Approximate values: calculated results with some random noise added.

The solute–vacancy binding energy Eb (Eb > 0 for attraction) that approximate r²SCAN assigns to diffusion of copper-site gallium via copper vacancies in Cu is 0.20 eV.
For a system consisting of a nearest-neighbor V_P–S_P pair in GaP (remark: the host may rearrange around S_P–v_P(0); S_P–v_P can rearrange into a lower defect; v_P can rearrange into a lower defect), the approximate HSE Eb (> 0 is attractive) for neutral pair from neutral constituents is about 1.99 eV.
As for the Y3Al5O12(110)/cubic CdSe(110) interface, the valence band step from CdSe to Y3Al5O12 with approximate r2SCAN+rVV10 with HSE06 band edges comes out at -1.9 eV.
Result for As substituting for Si in plane 2 (site 1, 4 Si neighbors) at the a-Ti0.50Si0.50/Si interface, sample 14, approximate r2SCAN (VASP, relaxed, k points: 4) level, segregation energy with respect to a bulk site: about -0.25 eV.
In this work, the interface segregation energy with respect to a bulk-like site in Al0.25Ga0.75As for the Al0.25Ga0.75As/GaAs(001) heterojunction with an interfacial Cu interstitial (sheet concentration of 1.56×10¹⁴ atoms/cm²) at the approximate HSE level is about 0.0 eV.
Going by approximate HSE, the metastable (-1/-2) defect level below the bottom of the conduction band for a nearest-neighbor H_i–Al_Hf pair in monoclinic HfO2 should be 2.46 eV.
In the case of In0.1875Al0.8125As0.125P0.875/AlP0.6875Sb0.3125 grown on GaAs(001), the valence band step from AlP0.6875Sb0.3125 to In0.1875Al0.8125As0.125P0.875 from approximate HSE06+SOC is about -0.74 eV.
Method: approximate r²SCAN; property: grain boundary segregation energy per defect; structure: a Σ19(116) grain boundary in Cu with C in hole 1 and S in hole 2 and C for its roomy atom and S for its tight atom; value: -0.63 eV.
Within the approximate r²SCAN approximation, the partition energy E_part (in Al0.25Ga0.75As − in GaAs) for substitutional In on the Al or Ga site at the Al0.25Ga0.75As/GaAs(001) heterointerface (sheet concentration of 1.56×10¹⁴ atoms/cm²) takes the value about -0.1 eV.
The segregation energy with respect to a bulk site obtained with approximate r2SCAN (VASP, relaxed, force limit: 0.012) for the boron dopant replacing silicon at film site 11, next to 7 Ti and 2 Si atoms, in sample 7 of an amorphous Ti0.50Si0.50 contact to silicon is -0.6 eV.
For a nearest-neighbor Mg_Hf–C_O pair in polar orthorhombic HfO2 (Pca21), the approximate r²SCAN minimum energy found with respect to the nearest pair for charge -4 and defect–defect distance 4.02 Å is about -0.34 eV.
